All results below come from a machine-learned surrogate that estimates what the named method would give; none is a calculation or measurement. Some random noise has been added.

The ML-estimated HSE06 value of the binding energy (positive if they attract) (between neutral defects) for a complex of a substitutional Ru impurity at the La site and the Mo interstitial in rhombohedral AlLaO3 (R-3c) is about 5.9 eV.
This section concerns a film of W(110) on WSi2(101) (molybdenum disilicide structure) with O at 2/3 monolayer coverage at the interface (remark: not checked against measurements), whose relaxed work of adhesion in ML-estimated r²SCAN is 1.1 J/m^2.
Density functional theory with ML-estimated HSE06 puts the binding energy Eb for neutral defects (energy cost of separating the pair) for a nearest-neighbor Zr_Sc–Au_i pair in cubic scandium oxide at 2.2 eV.
Our ML-estimated r²SCAN estimate of the relaxed adhesion energy (work per area to split the interface, minimized over which surface keeps the impurity) for the Ir(111)/OsB2(210) (ruthenium diboride structure) junction incorporating C at a coverage of 1/3 ML (remark: not checked against measurements) is 2.5 J/m^2.
For reference, the ML-estimated r²SCAN interface segregation energy (referenced to the dopant inside the semiconductor, negative if the best interface site attracts it) for the ErBi/Si(111) heterointerface hosting N on a host lattice site (remark: an idealized interface) is -2.4 eV.
Turning to a pair made of Bi on the O site and Pd on the Zr site in ordered Hf₀.₅Zr₀.₅O₂ (Pc, No. 7, an ordered alloy), the ML-estimated HSE06 Eb (neutral pair from neutral constituents, energy cost of separating the pair) amounts to 5.4 eV.
For reference, the ML-estimated r²SCAN interfacial segregation energy (energy at the preferred interface site, taking the semiconductor interior as zero) for the S_Ge substitutional defect at the Nb/Ge(111) interface (remark: an idealized interface) is about -3.37 eV.
The ML-estimated HSE06 binding energy (positive if they attract) (between neutral defects) for the (B_{i} + Al_{Si}) complex in zincblende SiGe (ordered alloy) is 1.8 eV.
Applied to the K(110)-on-MoC(10-11) (tungsten carbide structure) interface carrying H impurities at 6.6e14 cm⁻² (remark: not checked against measurements), ML-estimated r²SCAN gives the interfacial work of separation as 0.68 J/m^2.
If you need the binding energy (positive if they attract) (between neutral defects) for the Zn_{i}-H_{i} associate in Si, ML-estimated HSE06 gives 1.4 eV.
When the Ag interstitial at the interface that Ge(100) forms with HfGe2 (remark: an idealized interface) is treated with ML-estimated r²SCAN, the interfacial segregation energy is -2.2 eV.
What does ML-estimated r²SCAN give for the dopant segregation energy (positive if the dopant prefers the semiconductor interior to every interface site) of the Be_Si substitutional defect at the NbN (rock salt)/Si(100) interface (remark: an idealized interface)? about -1.9 eV.
Note that the ML-estimated r²SCAN relaxed separation energy per unit area for an overlayer of Nb(110) on TiO2-terminated BaTiO3(001) (cubic perovskite structure) with F impurities at 7.4e14 cm⁻² at the buried interface (remark: not checked against measurements) is 1.0 J/m^2.
According to ML-estimated r²SCAN, the solute segregation energy (energy with the dopant at its preferred interface site less that with it in the semiconductor) for one O atom in an interstitial position where Pb meets SiGe(110) (remark: an idealized interface) equals -1.0 eV.
